Estimated by a model fitted to DFT

We ran surrogate hybrid DFT (HSE06) on I on Si's site next to Ti on Si's site in 4H-SiC in P63mc and found that its binding energy (isolated defects minus complex) for (I<sub>Si</sub>-Ti<sub>Si</sub>)<sup>-1</sup> formed from I<sub>Si</sub><sup>-1</sup> + Ti<sub>Si</sub><sup>0</sup> is 0.47 eV.

We ran surrogate hybrid DFT (HSE06) on the oxygen–sulfur complex (O<sub>i</sub>–S<sub>O</sub>) in baddeleyite (O<sub>2</sub>Zr) and found that its binding energy (isolated defects minus complex) for (S<sub>O</sub>-O<sub>i</sub>)<sup>+4</sup> formed from S<sub>O</sub><sup>+4</sup> + O<sub>i</sub><sup>0</sup> is 3.12 eV.